Calculated results with some random noise added

Q: What does approximate HSE06 give for a pair made of lutetium on the hafnium site and magnesium on the hafnium site in monoclinic hafnium oxide in P2_1/c (remark: the host may rearrange around Lu_Hf–Mg_Hf(-1))?
A: The (3-/-) CTL above the VBM is 2.14 eV.